Machine-learning estimates, not calculations

## LaPb3 (111) on hexagonal NbN (10-10)
ML-predicted r2SCAN+rVV10 results
work of separation: 1.28 J/m²

## NiB (110) on RbGeI3 (110)
ML-predicted r2SCAN+rVV10 results
remark: this method failed a lab check: work of separation
work of separation: 1.18 J/m²